Rough figures, taken from calculations and perturbed at random

α-Ge, C occupying one Ge site and B at a site normally held by Ge on neighbouring sites | approximate HSE06 | pair binding energy (B_Ge(-1) + C_Ge(0) → B_Ge–C_Ge(-1)) -0.72 eV
4H-SiC, As_Si-Be_Si pair | approximate HSE06 | complex binding energy for total charge -1 1.36 eV
quartz-type GeO2, N at an O site paired with a missing O atom | approximate HSE06 (remark: N_O–v_O(+2) has rearranged away from the named sites; a lower state of N_O–v_O(+2) may be missing) | binding energy (positive if they attract) (N_O(0) + v_O(+2) → N_O–v_O(+2)) 0.35 eV
α-quartz SiO2, nearest-neighbor pair of zirconium at a silicon site and zirconium substituting for silicon | approximate HSE06 | charge-conserving binding energy for Zr_Si(-1) + Zr_Si(0) → Zr_Si–Zr_Si(-1) 0.03 eV